ML estimates for possibly hypothetical materials.

Within ML-r2SCAN+rVV10 with HSE06 band edges, the Pd2Si (10-10) [P-62m]/YAlO3 (001) [Pnma] contact (remark: this method failed a lab check) is found to have an electron barrier of 3.50 eV.
PtRaSi in P213 was studied in ML-DFT (r2SCAN), where its predicted band gap equals 0.00 eV.